Estimates for ideal, clean interfaces

When tetragonal CuGaSe₂(101) with an orthorhombic HfSi(001) overlayer is calculated with ML-estimated r²SCAN+rVV10 (remark: this method failed a lab check: work of separation), the W_sep is 1.59 J m⁻².

We ran ML-estimated r²SCAN+rVV10 on I4/m Ti4O5(001) on P213 RuSi(100) (remark: this method failed a lab check: work of separation) and found that its W_sep is 2.92 J m⁻².

We ran ML-estimated r²SCAN+rVV10 on orthorhombic Bi₂GeO₅(100) with a tetragonal MgGeP₂(100) overlayer and found that its W_sep is 1.53 J m⁻².

When orthorhombic LaCrO₃(001) with an orthorhombic Bi₂Al₄O₉(010) overlayer is calculated with ML-estimated r²SCAN+rVV10, the W_sep is 0.83 J m⁻².

When cubic YB₆(111) with an orthorhombic Zr₃AlN(001) overlayer is calculated with ML-estimated r²SCAN+rVV10, the W_sep is 2.51 J m⁻².

We ran ML-estimated r²SCAN+rVV10 on P42/mnm IrO2(101) on Fm-3m ScSe(100) and found that its W_sep is 3.61 J m⁻².

We ran ML-estimated r²SCAN+rVV10 on orthorhombic ZnGeN₂(010) with a tetragonal MgAs₄(100) overlayer and found that its W_sep is 0.95 J m⁻².

When cubic InP(111)A with a hexagonal WC(101̄0) overlayer is calculated with ML-estimated r²SCAN+rVV10 (remark: this method failed a lab check: work of separation), the W_sep is 1.98 J m⁻².

We ran ML-estimated r²SCAN+rVV10 on orthorhombic PbZrO₃(001) with a cubic Ag(110) overlayer (remark: this method failed a lab check: work of separation) and found that its W_sep is 0.95 J m⁻².

We ran ML-estimated r²SCAN+rVV10 on Pnma Co2Si(100) on P-421m AgYTe2(001) (remark: this method failed a lab check: work of separation) and found that its W_sep is 1.93 J m⁻².

We ran ML-estimated r²SCAN+rVV10 on tetragonal K₂PtCl₄(001) with a rhombohedral Ni₃C(101̄4) overlayer (remark: this method failed a lab check: work of separation) and found that its W_sep is 0.62 J m⁻².

When orthorhombic SnS(100) with a tetragonal Zr₅Te₄(110) overlayer is calculated with ML-estimated r²SCAN+rVV10 (remark: this method failed a lab check: work of separation), the W_sep is 0.48 J m⁻².

We ran ML-estimated r²SCAN+rVV10 on P4/mmm TiAl(001) on P63mc Ru7B3(10-10) and found that its W_sep is 5.81 J m⁻².

When tetragonal SrS₂(112) with a cubic HgPo(100) overlayer is calculated with ML-estimated r²SCAN+rVV10 (remark: this method failed a lab check: work of separation), the W_sep is 0.59 J m⁻².

When orthorhombic Ba₂ZnBi₂(011) with a rhombohedral NaInSe₂(011̄2) overlayer is calculated with ML-estimated r²SCAN+rVV10, the W_sep is 0.83 J m⁻².

We ran ML-estimated r²SCAN+rVV10 on cubic BaSnO₃(110) with a cubic CaSe(100) overlayer and found that its W_sep is 0.85 J m⁻².

We ran ML-estimated r²SCAN+rVV10 on cubic CdSe(100) with a cubic SrTiO₃(100) overlayer and found that its W_sep is 0.74 J m⁻².

When tetragonal HfO₂(001) with a tetragonal Sr₄As₂O(001) overlayer is calculated with ML-estimated r²SCAN+rVV10, the W_sep is 1.2 J m⁻².

When cubic GaAs(110) with a cubic ThTe(110) overlayer is calculated with ML-estimated r²SCAN+rVV10 (remark: this method failed a lab check: work of separation), the W_sep is 1.55 J m⁻².

When P-3m1 SnS2(0001) on F-43m BP(111)B is calculated with ML-estimated r²SCAN+rVV10, the W_sep is 0.66 J m⁻².

When I4/mmm Ca4Sb2O(001) on F-43m GaN(100) is calculated with ML-estimated r²SCAN+rVV10, the W_sep is 2.78 J m⁻².

We ran ML-estimated r²SCAN+rVV10 on rhombohedral RbLuSe₂(101̄4) with a cubic Sr₃BiN(110) overlayer and found that its W_sep is 0.47 J m⁻².

We ran ML-estimated r²SCAN+rVV10 on Pm-3n V3Sn(100) on I41/a HfGeO4(001) (remark: this method failed a lab check: work of separation) and found that its W_sep is 2.6 J m⁻².

We ran ML-estimated r²SCAN+rVV10 on orthorhombic K₂SO₄(100) with a tetragonal Cu₂CdGeSe₄(103) overlayer and found that its W_sep is 0.33 J m⁻².

We ran ML-estimated r²SCAN+rVV10 on P63/m Nb3S4(11-20) on P-3m1 HfTe2(0001) and found that its W_sep is 0.28 J m⁻².

When P6/mmm TaB2(0001) on P6/mmm YSi2(10-11) is calculated with ML-estimated r²SCAN+rVV10, the W_sep is 3.94 J m⁻².

When hexagonal NbSe₂(0001) with a hexagonal Ni₃N(0001) overlayer is calculated with ML-estimated r²SCAN+rVV10, the W_sep is 1.99 J m⁻².

We ran ML-estimated r²SCAN+rVV10 on tetragonal ZrSiSe(001) with a tetragonal Nb₅Te₄(110) overlayer and found that its W_sep is 0.43 J m⁻².

When trigonal SrMg₂As₂(0001) with a rhombohedral Bi(0001) overlayer is calculated with ML-estimated r²SCAN+rVV10 (remark: this method failed a lab check: work of separation), the W_sep is 0.55 J m⁻².

We ran ML-estimated r²SCAN+rVV10 on orthorhombic MoGe₂(001) with a trigonal Ni₂In₃(011̄1) overlayer and found that its W_sep is 2.59 J m⁻².

When tetragonal Ba₂OTe(001) with a cubic Y₂C₃(100) overlayer is calculated with ML-estimated r²SCAN+rVV10 (remark: this method failed a lab check: work of separation), the W_sep is 0.57 J m⁻².

We ran ML-estimated r²SCAN+rVV10 on cubic Ge(110) with a cubic ErMg(100) overlayer (remark: this method failed a lab check: work of separation) and found that its W_sep is 2.85 J m⁻².